Estimates for ideal, clean interfaces

- Cu2CdSiS4(010) grown on Ag2ZnSiS4(010): estimated r2SCAN+rVV10 interface separation energy 0.76 J m-2